Neural-network predictions for materials that may not exist.

| compound | space group | functional | ρ(300 K) [uOhm cm] |
|---|---|---|---|
| RhPtCuSn | F-43m | ML-r2SCAN meta-GGA | 12.2 |